Compound & Functional & Remark & Result \\
\hline
a-GaYSrON (21.8 at.% Ga, 10.9 at.% Y, 10.9 at.% Sr, 49.7 at.% O and 6.8 at.% N) & ML-HSE & a learned potential made the glass & predicted band gap E$_g$ including band-tail states 3.8 eV \\
amorphous silicon aluminum tantalum oxide (Al/(Si+Al+Ta) = 0.4, Ta/(Si+Al+Ta) = 0.11) & ML-r²SCAN & a learned potential made the glass & predicted band gap E$_g$ including band-tail states 4.0 eV \\
a-Se-As-Sb-Ga (29 at.% As, 27 at.% Sb and 14 at.% Ga, balance Se) & ML-r²SCAN+D3 & a learned potential made the glass & predicted energy gap excluding band tails 1.3 eV \\
amorphous silicon strontium yttrium oxide (Sr/(Si+Sr+Y) = 0.27, Y/(Si+Sr+Y) = 0.23) & ML-HSE & a learned potential made the glass & predicted band gap E$_g$ including band-tail states 5.5 eV \\
a-S-Si-Te (26 at.% Si and 13 at.% Te, balance S) & ML-r²SCAN+D3 & a learned potential made the glass & predicted energy gap excluding band tails 2.1 eV \\
amorphous Ga62Si11Te27 & ML-r²SCAN+D3 & a learned potential made the glass & predicted energy gap excluding band tails 1.4 eV \\
a-SiTaYON (23.2 at.% Si, 6.8 at.% Ta, 4.1 at.% Y, 58.7 at.% O and 7.3 at.% N) & ML-r²SCAN & a learned potential made the glass & predicted band gap E$_g$ including band-tail states 3.2 eV \\
amorphous Al48Ga38Mg14 oxynitride with 35% N & ML-HSE & a learned potential made the glass & predicted band gap E$_g$ including band-tail states 3.4 eV \\
amorphous aluminum silicon oxide (Al$_{0.78}$Si$_{0.22}$O$_{1.61}$) & ML-r²SCAN & a learned potential made the glass & predicted band gap E$_g$ including band-tail states 4.3 eV \\
non-crystalline Si0.81Ta0.15Y0.04O2.06 & ML-r²SCAN & a learned potential made the glass & predicted band gap E$_g$ including band-tail states 4.3 eV \\
a-Se-Si-Te-Sb (23 at.% Si, 14 at.% Te and 6 at.% Sb, balance Se) & ML-HSE & a learned potential made the glass & predicted energy gap excluding band tails 2.3 eV \\
a-GaLaTaON (38 at.% Ga, 1.7 at.% La, 2.1 at.% Ta, 45.5 at.% O and 12.8 at.% N) & ML-r²SCAN & a learned potential made the glass & predicted band gap E$_g$ including band-tail states 2.6 eV \\